Machine-learning estimates, not calculations

Within ML-predicted HSE06, As on Hf's site next to Zr on Hf's site in monoclinic HfO2 (P21/c) is found to have a complex binding energy with E_F at mid-gap of 0.04 eV. A defect pair of interstitial vanadium and interstitial Cu in bixbyite In2O3 (Ia-3) was studied in estimated HSE06, where its binding energy (neutral pair from neutral constituents, positive means attraction) equals 0.39 eV. Within ML-r2SCAN, diffusing As interstitials in charge state +5 in Al2O3 (θ-phase) is found to have a migration barrier of 2.09 eV. Within ML-HSE06, phosphorus replacing a zirconium atom next to phosphorus replacing a zirconium atom in HfZrO4 (Pc) (an ordered alloy) is found to have a binding energy associated with P_Zr(+1) + P_Zr(+1) → P_Zr–P_Zr(+2) of 0.89 eV. Within ML-predicted HSE06, a nearest-neighbor pair of interstitial nitrogen and nitrogen replacing an oxygen atom in monoclinic ZrO2 is found to have a neutral-state association energy of 2.35 eV. Within ML-predicted HSE06, the nearest-neighbour pair of a single F atom replacing O and Si substituting for Sn in rutile SnO2 (P42/mnm) is found to have a binding energy associated with F_O(+1) + Si_Sn(0) → F_O–Si_Sn(+1) of 0.43 eV. Within ML-estimated HSE06, a complex of B at a C site and an I_C substitution in diamond (C) (remark: shallow levels aren't counted) is found to have a E_C − ε(+1/0) of 1.99 eV. Within ML-r2SCAN, the Hf interstitial carrying total charge +4 in zircon, ZrSiO4 is found to have a migration barrier of 1.04 eV. Within ML-estimated HSE06, substitutional Sn on the Si sublattice beside B substituting for Si in 4H-SiC (remark: shallow levels aren't counted) is found to have an energy of the 0/-1 transition above the valence band top of 0.4 eV. An interstitial C atom next to the Sn-on-Ge substitution in germanium was studied in ML-predicted HSE06, where its binding energy of the pair in charge state +1 equals 0.22 eV. F on O's site next to Te on O's site in wurtzite ZnO was studied in ML-predicted HSE06 (remark: shallow levels aren't counted), where its transition level below conduction band (+2/+1) equals 2.44 eV. Within ML-estimated HSE06, Ge substituting for Ga paired with Te in place of one N atom in wurtzite GaN (P63mc) is found to have a binding energy with the Fermi level at mid-gap of -0.57 eV. Within ML-predicted HSE06, a complex of Sn on the Al sublattice and the Li_i defect at nearest-neighbour separation in wurtzite AlN (remark: shallow levels aren't counted) is found to have a ε(0/-1) referenced to the valence band edge of 5.42 eV. Within ML-HSE06, the As_Se-N_i complex in bulk 2H-WSe2 (remark: shallow levels aren't counted) is found to have a transition level above valence band (+1/0) of 0.6 eV. The nearest-neighbour pair of a vacant O site and a vacancy left by a missing O atom in HfSiO4 (I41/amd) was studied in ML-predicted HSE06 (remark: shallow levels aren't counted), where its E(+4/+2) − E_VBM equals 3.04 eV. Within estimated HSE06, aluminum substituting for silicon next to an antimony atom occupying a silicon site in zinc-blende SiGe (an ordered alloy) is found to have a binding energy for E_F pinned at mid-gap of 0.27 eV. Within surrogate HSE06, the Ti_Ga-Ti_Ga complex in β-Ga2O3 is found to have a defect-pair binding energy for Ti_Ga(0) + Ti_Ga(+1) → Ti_Ga–Ti_Ga(+1) of 0.1 eV. Ge-site Fe with an adjacent Ge vacancy, q = -3 in GeO2 (P42/mnm) (rutile) was studied in ML-HSE06, where its migration energy equals 2.85 eV. Within ML-estimated r2SCAN, Sb(i) in charge state -1 in LaAlO3 (R-3c) (rhombohedral) is found to have a migration barrier of 0.98 eV. As on O's site next to Ge on Si's site in low quartz (SiO2) was studied in ML-HSE06 (remark: shallow levels aren't counted), where its transition level above valence band (+2/+1) equals 1.42 eV. Within ML-estimated HSE06, the Sc-on-Ce substitution and Si occupying one Ce site on neighbouring sites in fluorite CeO2 is found to have an energy lowering upon pairing, Sc_Ce(-1) + Si_Ce(+1) → Sc_Ce–Si_Ce(0) of 0.53 eV. Within estimated HSE06, As occupying one O site adjacent to one Ba atom in place of a host In atom in crystalline InGaZnO4, with Ga and Zn ordered in rows (remark: shallow levels aren't counted) is found to have a transition level for +4/+2 relative to the VBM of 1.3 eV.